Predictions of a model fitted to DFT for materials that may not exist

Compound  Symmetry  Case  Functional  Remark  Result
TlAl2As3 (thallium aluminum arsenide)  P3m1, No. 156  -  ML-r2SCAN+rVV10  -  effective hole mass 0.46 m₀
amorphous Hf46Ba37Ta17 oxide  -  -  ML-r2SCAN+rVV10  a learned potential made the glass  volumetric mass density 7.35 g/cm3
BaCaS2 (barium calcium sulfide)  C2/m, No. 12  Ca_S, in the growth regime where the defect forms most readily  ML-r2SCAN+rVV10 with HSE06 band edges  further charges may be stable  formation energy ΔEf with the Fermi level at the center of the bandgap 1.00 eV
Ag2GeSiTe6Zn2  P21, No. 4  -  ML-TASK  -  estimated Eg 1.64 eV
AgInW2O8 (silver indium tungsten oxide)  P2/c, No. 13  Rh_In  ML-r2SCAN with HSE06 band edges  further charges may be stable  E(0/−) - E_VBM 2.49 eV
La7Pd2S2  Imm2  -  ML-HSE06  -  estimated Eg 0.00 eV
ML MoTe2/a-Si0.9Hf0.1O2 interface  -  -  ML-r2SCAN with hybrid band edges  a learned potential made the glass; this method failed a lab check  electron barrier height 2.42 eV
AcVO4 (actinium vanadium oxide)  P21/c, No. 14  -  ML-r2SCAN  -  electron effective mass m* 6.3 m₀
Fm-3m Co2MnSi(110) on P63/mmc Sc2O2S(0001)  -  -  ML-r2SCAN+rVV10 with HSE06 band edges  this method failed a lab check  Schottky barrier height for electrons 1.12 eV
B15Gd2K7O30Sr  R32, No. 155  -  ML-r2SCAN  -  static dielectric constant κ 6.01
intermetallic La10Hf9Nb39Tl4  I4/mmm, No. 139  -  ML-r2SCAN  -  B0 89 GPa
CoCrO8P2  P21/m, No. 11  -  ML-r2SCAN+U  -  effective hole mass 5.6 m₀
amorphous Zn21In16Te6S57  -  -  ML-r2SCAN+rVV10  a learned potential made the glass  volumetric mass density 4.11 g/cm3
SrS(100) on top of NaTlO2(10-14)  -  -  ML-r2SCAN+rVV10 with HSE06 band edges  -  VBO (SrS − NaTlO2) 0.86 eV
KNb0.75Ta0.25O3/SrGe0.75Ti0.25O3 interface, (001) orientation, at the in-plane lattice constant of Ba0.5Pb0.5Hf0.75Sn0.25O3  -  -  an ML model of a dielectric-dependent hybrid with spin–orbit coupling  this method failed a lab check  CBO (SrTi0.25Ge0.75O3 − KTa0.25Nb0.75O3) 0.48 eV
amorphous Al55Ta31La14 oxide  -  -  ML-r2SCAN  a learned potential made the glass  static relative permittivity 14.0
intermetallic Nb6Rb5Al(100) surface  Immm, No. 71  -  ML-r2SCAN  -  WF 2.21 eV
intermetallic CoNi5Mg2  C2/m, No. 12  -  ML-r2SCAN  -  intraband plasma frequency 4.39 eV
Ti(0001) on top of Y2SiO5(001) (X2 oxyorthosilicate structure)  -  -  ML-r2SCAN+rVV10  this method failed a lab check  W_sep 1.87 J/m2
SrLaAuTe2S  Cmcm  -  ML-r2SCAN+rVV10  -  formation energy from the elements -1.58 eV/atom
MgO6TaTe(0001) surface  P-31c, No. 163  -  ML-r2SCAN  -  WF 5.36 eV
Zn2Sb2O7  C2/c  carriers: electrons  ML-HSE06 with spin-orbit coupling where it matters, over all directions  -  electron effective mass m* 0.28 m₀
Ir impurity in Al at T = 500 K  -  -  ML-r2SCAN  -  grain boundary segregation free energy -0.63 eV
In0.375Al0.625As0.125P0.875/In0.1875Ga0.8125As0.25P0.75 on GaAs(001)  -  -  ML-HSE06 with spin–orbit coupling  this method failed a lab check  CBO (In0.1875Ga0.8125As0.25P0.75 − In0.375Al0.625As0.125P0.875) 0.12 eV